These calculated values have been blurred a little, so none is exact

crystal, symmetry, system, method, remark, result
monoclinic ZrO2, P21/c, Ca substituting for Zr immediately neighbouring Hf substituting for Zr, approximate HSE06, the host may rearrange around Ca_Zr–Hf_Zr(0); the host may rearrange around Ca_Zr(0), E_B (neutral) 0.1 eV
beta-Ga2O3, C2/m, Be on Ga's site next to Si on Ga's site, approximate HSE06, -, binding energy of the complex formed via Be_Ga(0) + Si_Ga(+1) → Be_Ga–Si_Ga(+1) 0.62 eV